{"formula": "K₄Ru₂Br₅Cl₅F₂", "sg": "P1", "xc": "ML-r2SCAN+rVV10", "mean electron effective mass [electron masses]": 20}
{"formula": "Li₂Mg₂₇Zn₈Zr₂O₄₀", "sg": "P1", "xc": "ML-r2SCAN meta-GGA", "formation energy [eV per atom]": -2.7}